Estimates, from a fitted model

Properties of Cd0.5Hg0.5In2S4
ML-estimated band gap E_g: 2.11 electron volts